# Surrogate-model predictions for materials that may not exist

At the ML-DFT-r2SCAN level, orthorhombic SiGeBiSbO$_{7}$ in Fdd2 shows a phonon cutoff frequency of 1010 cm⁻¹. At the ML-DFT-r2SCAN level, Ni3FeBi4 in Cm shows a ΔE$_{f}$ with SOC of 0.12 eV per atom. According to ML-DFT-r2SCAN, Mg2CdZn2S5 in I-4m2 has a highest longitudinal-optic (LO) polar mode frequency of 411 cm⁻¹. According to ML-r²SCAN+U, orthorhombic Y$_{2}$FeVO$_{7}$ in Imma (temp. 300 K) has an isochoric volumetric heat capacity of 2.78 MJ/(m³ K).